* Si–C–N glass (49 at.% Si, 17 at.% C and 34 at.% N, 2.391 g/cm3): ML-r²SCAN+rVV10 (remark: a learned potential made the glass; the potential biases the coordination) mean coordination number 3.5
* Ge$_{0.71}$Sb$_{0.22}$Te$_{0.07}$ glass: ML-r²SCAN+rVV10 (remark: a learned potential made the glass) mean coordination number 3.7